{"formula": "ScAsNbO6", "sg": "#102", "xc": "ML-r²SCAN", "Poisson ratio": 0.302}
{"formula": "SrCuNb2O6F", "sg": "#119", "xc": "ML-r²SCAN", "Poisson ratio": 0.327}